1. Ta2CdSe6 (2L): ML-r2SCAN+rVV10 (remark: this method failed a lab check) work of adhesion 0.316 J/m^2
2. Pm-3n W(100) on R-3c InF3(0001): ML-r2SCAN+rVV10 (remark: this method failed a lab check) interfacial work of separation 2.20 J/m^2
3. interface of KTa0.25Nb0.75O3 with BiScO3, strained to SrZrO3 (001): an ML model of a dielectric-dependent hybrid with spin–orbit coupling (remark: this method failed a lab check) valence band offset (first layer relative to the second layer) -0.30 eV
4. SnGaMgLaOx glass (Sn:Ga:Mg:La = 34:31:21:14): ML-r2SCAN (remark: a learned potential made the glass) DC dielectric constant 14.5
5. orthorhombic YMgHf2N4(110) [Imma, orthorhombic]: ML-r2SCAN work function φ 1.76 eV
6. monoclinic ThGe6Te4HI [Pm, monoclinic]: ML-r2SCAN+D4 K0 26.0 GPa
7. TiSe(10-10) [P6_3/mmc] deposited on CdSe(110) [F-43m]: ML-r2SCAN+rVV10 (remark: this method failed a lab check) interfacial work of separation 0.57 J/m^2
8. Sr2CaS2Br2 [Pnc2]: ML-HSE06 predicted bandgap energy 4.15 eV
9. trigonal Sr2SCl2 [P-3m1, trigonal]: ML-r2SCAN+rVV10 lattice contribution to the thermal conductivity at room temperature (directional average, single isotope per element, r2SCAN + BTE) 3.21 W/(m K)
10. monoclinic Li3Ce2YSe6 [C2/m, monoclinic], Ce-on-Li antisite defect (CeLi), under the most favorable growth conditions for the defect: ML-r2SCAN with HSE06 band edges (remark: further charges may be stable) energy of defect formation with the Fermi level at the gap centre -0.05 eV
11. ML BiOCl supported on CoSi2(111): ML-r2SCAN+rVV10 unrelaxed work of separation W_sep 0.26 J/m^2
12. orthorhombic SrAg2GeTe4 [I222, orthorhombic]: ML-r2SCAN K0 29.5 GPa